Surrogate-model predictions

Task: estimate the ML-predicted r2SCAN result for W_Cd–V_Cd pair carrying total charge +2 in zinc-blende CdTe.
Answer: migration barrier 1.97 eV

Task: estimate the ML-estimated r2SCAN result for Au(Si) diffusing via V(Si) [-1] in Si (diamond-cubic).
Answer: migration energy 1.48 eV

Q: What does ML-estimated HSE06 give for Ta on the Al site paired with a Al vacancy carrying total charge -1 in Al2O3 (C2/m) (θ-phase)?
A: The activation energy for migration is 2.73 eV.

Q: What does ML-estimated r2SCAN give for diffusing La interstitials, q = +3 in BN (zinc-blende)?
A: The migration barrier is 3.19 eV.

Q: What does ML-r2SCAN give for vacancy-mediated Cd_Au (V_Au partner) in fcc Au?
A: The migration barrier is 0.92 eV.

Task: estimate the ML-HSE06 result for Ba on the Hf site paired with a Hf vacancy carrying total charge -6 in polar orthorhombic HfO2.
Answer: hopping barrier for long-range diffusion 2.98 eV

Task: estimate the estimated r2SCAN result for mobile interstitial In in the +3 charge state in fluorite CaF2.
Answer: long-range migration barrier 2.28 eV

Q: What does ML-estimated HSE06 give for the Br interstitial, q = +3 in ZrSiO4 (zircon-type)?
A: The kinetic barrier to long-range diffusion is 1.29 eV.